Calculated results with some random noise added

compound, space group, system, theory, remark, result
4H-SiC, -, B-for-Si substitution neighboring a vanadium-for-Si substitution, approximate HSE06, -, pairing energy for (B_{Si}-vanadium_{Si})^-1 from B_{Si}^-1 + vanadium_{Si}^0 (energy cost of separating the pair) 0.32 eV
monoclinic HfO2, -, Si on Hf's site next to Ti on Hf's site, approximate HSE06, -, binding energy with pair and constituents neutral 0.33 eV
monoclinic ZrO2, P21/c, La_Zr-Si_Zr complex, approximate HSE06, -, binding energy of the pair in charge state -1 0.55 eV
GaN, -, "interstitial Hf atoms, q = +2, wurtzite", approximate r2SCAN, "In r2SCAN a form with the displaced host atom further from the guest, or the host further rearranged, lies up to 0.1 eV below the lowest compact form", migration enthalpy (within the (0 0 1) plane) 2.16 eV
diamond cubic Si, Fd-3m, C atom occupying a Si site paired with a Ge_Si substitution, approximate HSE06, -, complex binding energy with E_F at the valence band's top 0.06 eV
Al2O3, C2/m, "In migration by the vacancy mechanism, θ-phase, on Al's site, paired with a vacancy of Al, charge -3", approximate HSE06, -, migration barrier (along [0 1 0]) 3.02 eV